Surrogate-model predictions

Compound	Functional	Remark	Work of separation [J m⁻²]
tetragonal SrGa₄ (112) with a cubic LiZn (110) overlayer	ML-predicted r2SCAN+rVV10	-	1.63
cubic Ni₃Si (100) with a cubic Nb (100) overlayer	ML-predicted r2SCAN+rVV10	-	4.61
tetragonal Ba₂SnO₄ (001) with a tetragonal Ta₂B (211) overlayer	ML-predicted r2SCAN+rVV10	this method failed a lab check: work of separation	1.28
cubic GeTe (110) with a tetragonal Nb₃B₂ (100) overlayer	ML-predicted r2SCAN+rVV10	this method failed a lab check: work of separation	3.3
I4/mmm TiH2(112) on Im-3 CoSb3(110)	ML-predicted r2SCAN+rVV10	this method failed a lab check: work of separation	1.98
tetragonal BaTiO₃ (100) with a cubic Cu₃VSe₄ (100) overlayer	ML-predicted r2SCAN+rVV10	-	0.97
hexagonal GaN (101̄0) with a hexagonal Sm (0001) overlayer	ML-predicted r2SCAN+rVV10	this method failed a lab check: work of separation	2.83
V-terminated V₂AlC (0001) covered by Be (0001)	ML-predicted r2SCAN+rVV10	this method has passed no lab check, and failed one on pairs that react	4.66